formula, space group, system, functional, remark, E_vac − E_VBM [eV]
Rb2ZnSnSe4(1 1 0), #121, from the bulk band edges, ML-r2SCAN meta-GGA, -, 3.48
calcium hafnate(0 1 0), #63, from the bulk band edges, ML-HSE06 hybrid DFT, -, 5.67
Sr4TeS3F4(1 0 0), #4, from the bulk band edges, ML-r2SCAN meta-GGA, -, 4.47
TlTbZnTe3(0 2 3), #63, from the bulk band edges, ML-HSE06 hybrid DFT, 4f levels left out, 5.02
Y4Zr3O12(0 1 -1), #2, from the bulk band edges, ML-r2SCAN meta-GGA, -, 6.59
DyNbO4, C2/c, "(010) surface, from the bulk band edges", ML-HSE06 hybrid DFT, 4f levels left out, 8.49
Ca3SF3(10-11), #148, from the bulk band edges, ML-HSE06 hybrid DFT, -, 3.51
K4CdAs2(10-17), #166, from the bulk band edges, ML-r²SCAN+rVV10, -, 2.67
SrAl2Ge2O8, P21/c, "(001) surface, from the bulk band edges", ML-r2SCAN meta-GGA, -, 7.48
ZnCrF5(1 1 0), #19, from the bulk band edges, ML-r²SCAN+U, -, 8.73
Na2ZnSn4Ge(0 1 0), #9, from the bulk band edges, ML-HSE06 hybrid DFT, -, 3.96
Mg2W3O8(0 0 1), #120, from the bulk band edges, ML-HSE06 hybrid DFT, -, 5.37
Ca2AsN3(1 0 0), #36, from the bulk band edges, ML-r2SCAN meta-GGA, -, 3.05
In2GeTe, I-42d, "(101) surface, from the bulk band edges", ML-r²SCAN+rVV10, -, 4.80
Na2PbCr2O8(01-12), #166, from the bulk band edges, ML-HSE06 hybrid DFT, -, 7.58
In6AgBi3S2O12, P21/m, "(100) surface, from the bulk band edges", ML-r2SCAN meta-GGA, -, 5.59
RbScS2(10-12), #194, from the bulk band edges, ML-HSE06 hybrid DFT, -, 4.83
HgTeO4(1 1 2), #88, from the bulk band edges, ML-HSE06 hybrid DFT, -, 8.83
Ba(YF4)2(1 0 0), #12, from the bulk band edges, ML-HSE06 hybrid DFT, -, 10.07
TmAgP2Se6(0001), #163, from the bulk band edges, ML-HSE06 hybrid DFT, 4f levels left out, 6.28
Na6O(PO4)Cl(1 1 1), #216, from the bulk band edges, ML-HSE06 hybrid DFT, -, 5.30
Rb2CaMnO4(0 0 1), #11, from the bulk band edges, ML-r²SCAN+U, -, 2.66
La2WO6, P42/mnm, "(111) surface, from the bulk band edges", ML-HSE06 hybrid DFT, -, 6.81
Cs2LiDyBr6(1 1 0), #225, from the bulk band edges, ML-HSE06 hybrid DFT, 4f levels left out, 7.72
Al2VSi3PO14, C2, "(310) surface, from the bulk band edges", ML-HSE06 hybrid DFT, -, 9.13
ScAl3N4(0 1 0), #31, from the bulk band edges, ML-HSE06 hybrid DFT, -, 5.56
PmAlO3(01-12), #167, from the bulk band edges, ML-HSE06 hybrid DFT, 4f levels left out, 5.69
vanadyl arsenate(1 1 0), #15, from the bulk band edges, ML-HSE06 hybrid DFT, -, 10.60
BiSc(BO3)2(10-14), #148, from the bulk band edges, ML-HSE06 hybrid DFT, -, 7.34
Co(BF4)F(1 0 0), #15, from the bulk band edges, ML-r²SCAN+U, -, 7.69
K3CrO3F3, R3, "(11-20) surface, from the bulk band edges", ML-r2SCAN meta-GGA, -, 5.71
C15H16N4O, P-1, "(01-1) surface, from the bulk band edges", ML-HSE06 hybrid DFT, -, 5.72